Surrogate-model predictions

| Compound | Symmetry | System | Theory | Binding energy (positive if they attract) (Be_Ga(-1) + Na_i(+1) → Be_Ga–Na_i(0)) [eV] |
|---|---|---|---|---|
| zinc-blende GaAs | F-43m | Be on Ga's site next to interstitial Na | ML-estimated HSE06 hybrid DFT | 0.34 |